Machine-learning estimates, not calculations

tungsten(110) on top of B-terminated tantalum diboride (0001) (aluminium diboride type) / ML-r2SCAN+rVV10 (remark: this method has passed no lab check, and failed one on pairs that react) / ideal work of separation: 5 J m-2
Fm-3m YP(100) on P4/mmm CuAu(101) / ML-r2SCAN+rVV10 / ideal work of separation: 1.6 J m-2
cubic V3Ge(111) on a 3C-Ag(111) substrate / ML-r2SCAN+rVV10 / ideal work of separation: 2.5 J m-2
rhombohedral bismuth(0001) on a hexagonal SrPd5(0001) substrate / ML-r2SCAN+rVV10 / ideal work of separation: 2.2 J m-2
hexagonal titanium(10-11) on a tetragonal CoPt(101) substrate / ML-r2SCAN+rVV10 / ideal work of separation: 5.1 J m-2
β-DyH2(111) on a cubic TiIr3(111) substrate / ML-r2SCAN+rVV10 / ideal work of separation: 3.1 J m-2
P-62m Pt2Ge(10-10) on P-3m1 CaMg2N2(10-11) / ML-r2SCAN+rVV10 (remark: this method failed a lab check: work of separation) / ideal work of separation: 1.8 J m-2
cubic mercuric fluoride (111) on a rhombohedral aluminum carbide (0001) substrate / ML-r2SCAN+rVV10 / ideal work of separation: 1.9 J m-2
Pnnm CrB4(001) on P63/mmc MoTe2(0001) / ML-r2SCAN+rVV10 (remark: this method failed a lab check: work of separation) / ideal work of separation: 0.9 J m-2
3C-Ag(110) on a trigonal tin disulfide (0001) substrate / ML-r2SCAN+rVV10 (remark: this method failed a lab check: work of separation) / ideal work of separation: 0.9 J m-2
face-centered cubic gold(110) on a rhombohedral barium hexafluoronickelate(IV) (11-20) substrate / ML-r2SCAN+rVV10 (remark: this method failed a lab check: work of separation) / ideal work of separation: 0.9 J m-2
orthorhombic ruthenium diboride (110) on a cubic Co2MnSi(110) substrate / ML-r2SCAN+rVV10 / ideal work of separation: 4.2 J m-2
tetragonal Ba3In2O6(001) on a hexagonal beryllium oxide (10-10) substrate / ML-r2SCAN+rVV10 / ideal work of separation: 1.6 J m-2
tetragonal silver aluminum selenide (101) on a trigonal strontium metaantimonate (11-20) substrate / ML-r2SCAN+rVV10 / ideal work of separation: 1.3 J m-2
P63/mmc NbSe2(0001) on Pnma BaSi2O5(100) / ML-r2SCAN+rVV10 (remark: this method failed a lab check: work of separation) / ideal work of separation: 0.3 J m-2
tetragonal hafnium dihydride (112) on an orthorhombic silver thiophosphate (010) substrate / ML-r2SCAN+rVV10 (remark: this method failed a lab check: work of separation) / ideal work of separation: 1.4 J m-2
face-centered cubic aluminum(111) on a D0a Cu3Al(001) substrate / ML-r2SCAN+rVV10 / ideal work of separation: 2.7 J m-2
tetragonal Zr3Si(110) on a hexagonal hafnium(0001) substrate / ML-r2SCAN+rVV10 / ideal work of separation: 3.8 J m-2
body-centered cubic tungsten(100) on a body-centered cubic tantalum(110) substrate / ML-r2SCAN+rVV10 / ideal work of separation: 5.4 J m-2
Fm-3m Cu(100) on P213 PdGa(110) / ML-r2SCAN+rVV10 / ideal work of separation: 2.7 J m-2
orthorhombic CaAg(010) on a CsCl-type TbMg(111) substrate / ML-r2SCAN+rVV10 / ideal work of separation: 1.4 J m-2
tetragonal titanium diantimonide (110) on a cubic cobalt disilicide (111) substrate / ML-r2SCAN+rVV10 / ideal work of separation: 2 J m-2
tetragonal strontium hydride chloride (001) on a hexagonal cadmium sulfide (10-10) substrate / ML-r2SCAN+rVV10 / ideal work of separation: 0.4 J m-2
monoclinic barium orthotitanate (10-1) on a cubic copper(I) chloride (110) substrate / ML-r2SCAN+rVV10 / ideal work of separation: 0.7 J m-2
D0a Cu3Al(001) on a hexagonal gallium nitride (11-20) substrate / ML-r2SCAN+rVV10 (remark: this method failed a lab check: work of separation) / ideal work of separation: 1.7 J m-2
lithium(110) on top of scandium diboride (10−11) (aluminium diboride type) / ML-r2SCAN+rVV10 (remark: this method has passed no lab check, and failed one on pairs that react) / ideal work of separation: 1.9 J m-2
body-centered cubic niobium(100) on a tetragonal Zr2Ni(211) substrate / ML-r2SCAN+rVV10 / ideal work of separation: 3.8 J m-2
cubic lanthanum monoselenide (100) on a NaCl-type gadolinium antimonide (100) substrate / ML-r2SCAN+rVV10 / ideal work of separation: 1.7 J m-2
hexagonal titanium diboride (10-12) on a fcc copper(111) substrate / ML-r2SCAN+rVV10 / ideal work of separation: 3.3 J m-2
face-centered cubic gold(110) on an orthorhombic BaAg2(011) substrate / ML-r2SCAN+rVV10 / ideal work of separation: 1.9 J m-2
tetragonal CuMnAs(100) on an orthorhombic molybdenum trioxide (100) substrate / ML-r2SCAN+rVV10 (remark: this method failed a lab check: work of separation) / ideal work of separation: 1.4 J m-2
β-Co(111) on a zinc-blende boron nitride (111)B substrate / ML-r2SCAN+rVV10 (remark: this method failed a lab check: work of separation) / ideal work of separation: 3.1 J m-2